A fitted model's guesses for possibly hypothetical materials (not calculations).

Na2CdTe2 (Ibam), (010) face by ML-r2SCAN -> E_vac − E_VBM 4.91 eV
Lu2CoN2 (I4/mmm), (211) face by ML-PBEsol -> WF 3.04 eV
VRh3Si (I4/mmm) by ML-r2SCAN -> predicted VBM–CBM gap 0.00 eV
ScZn11Ge (C2/m) by ML-r2SCAN -> bare plasma frequency ωpl 5.32 eV
NaZnInF6 (P42nm) by ML-r²SCAN+U -> mh* 3.6 m_e
Ta(110) on a fluorite-structured CeO2(111) substrate by ML-r²SCAN+rVV10 with HSE06 band edges -> electron barrier height 0.65 eV
Sr3Fe4V6O24 (P-1), (001) face by ML-r²SCAN+U -> E_vac − E_VBM 6.59 eV
Rb2ZnFeF7 (Imma) by ML-r²SCAN+rVV10, averaged at 300 K -> ⟨mh*⟩ 2.30 m_e
scheelite ZrGeO4, neutral Zr vacancy (V_Zr), Zr-rich limit by ML-r2SCAN -> E_f 16.49 eV
MgPb2Cl6 (P63) by ML-r²SCAN+rVV10 -> conduction-band effective mass 1.23 m_e
BaGa4O7 (Pmn21), at 300 K by ML-r2SCAN -> isotopically pure κph 1.42 W/(m·K)
C12H8B2Br2O2 (C2) by ML-r2SCAN -> formation enthalpy -0.23 eV atom⁻¹
Lu6MoO12 (R-3) by ML-r2SCAN -> G 74 GPa
Sc4Pd3Pt (R-3m) by ML-HSE06 -> predicted VBM–CBM gap 0.00 eV
BaMg2P2(10-11) covered by BiOI(001) by ML-r²SCAN+rVV10 with HSE06 band edges -> valence band offset of BiOI with respect to BaMg2P2 -2.38 eV
InAs1−xPx (x = 0.0625)–InxAl1−xAs (x = 0.25) heterointerface, (001) orientation, at the in-plane lattice constant of InP by ML-HSE06 + SOC (remark: this method failed a lab check) -> valence band offset of InAs0.9375P0.0625 with respect to In0.25Al0.75As 0.42 eV